Mg3Se4Zn [P-43m, no. 215]
functional: ML-r2SCAN, averaged at 300 K, over all directions
average effective mass of holes: 1.17 m_e

Hf2O15Ru2S3 [P1, no. 1]
functional: ML-r2SCAN meta-GGA
hole effective mass: 13.8 m_e

Cd4MgS5 [R3m, no. 160]
functional: ML-r2SCAN+rVV10
hole effective mass: 1.16 m_e

NaAc2F7·H2O [P2_1/c, no. 14]
functional: ML-r2SCAN meta-GGA
hole effective mass: 13.1 m_e

Ag2CsF18In3Ni3 [P1, no. 1]
functional: ML-r2SCAN meta-GGA
hole effective mass: 28.5 m_e

B4CN3Rb [Pccn, no. 56]
functional: ML-r2SCAN meta-GGA
hole effective mass: 0.80 m_e

AsH7O2S [Cc, no. 9]
functional: ML-r2SCAN+rVV10
hole effective mass: 3.02 m_e

Mg3O5Sc2Se [P4/mmm, no. 123]
functional: ML-r2SCAN meta-GGA
hole effective mass: 0.98 m_e